Estimated by a model fitted to DFT

At the ML-estimated r2SCAN+rVV10 level, cubic CaS(100) covered by tetragonal ZrAl3(001) (remark: this method failed a lab check: work of separation) shows an ideal work of separation of 1.3 J/m². According to ML-estimated r2SCAN+rVV10, the Re(0001)/V-terminated VB2(0001) interface (remark: this method has passed no lab check, and failed one on pairs that react) has an ideal work of separation of 5.8 J/m². According to ML-estimated r2SCAN+rVV10, Pnma PtSi(100) on Ibam SiSe2(010) (remark: this method failed a lab check: work of separation) has an ideal work of separation of 0.4 J/m². At the ML-estimated r2SCAN+rVV10 level, chalcopyrite CuAlTe2(110) covered by cubic LuRh2(110) (remark: this method failed a lab check: work of separation) shows an ideal work of separation of 2.2 J/m². According to ML-estimated r2SCAN+rVV10, tetragonal Th2N2Te(101) covered by rhombohedral SmSI(0001) has an ideal work of separation of 0.5 J/m². According to ML-estimated r2SCAN+rVV10, P63/mmc Ti(0001) on I4/mcm Hf2Ge(112) has an ideal work of separation of 4 J/m². At the ML-estimated r2SCAN+rVV10 level, cubic CeO2(110) covered by cubic PtAl(110) (remark: this method failed a lab check: work of separation) shows an ideal work of separation of 2.3 J/m². At the ML-estimated r2SCAN+rVV10 level, I4/mmm WSi2(001) on Pnma NiSi(011) shows an ideal work of separation of 3.3 J/m². According to ML-estimated r2SCAN+rVV10, trigonal Ta2C(10-10) covered by α-Th(110) has an ideal work of separation of 4.8 J/m². At the ML-estimated r2SCAN+rVV10 level, the Li(110)/LaAlO3(11−20) interface (remark: this method failed a lab check: a work of adhesion's change between two substrates) shows an ideal work of separation of 1.3 J/m². According to ML-estimated r2SCAN+rVV10, cubic AlSb(110) covered by hexagonal ZnO(10-10) has an ideal work of separation of 1 J/m².